Machine-learning estimates, not calculations

Within ML-predicted r²SCAN+rVV10, Pbcn W2C(010) on P63/mmc Mg(0001) is found to have a work of separation W_sep of 3.03 J m⁻².
Within ML-predicted r²SCAN+rVV10, cubic LaNi2(100) grown on tetragonal MnPt(001) is found to have a work of separation W_sep of 3.27 J m⁻².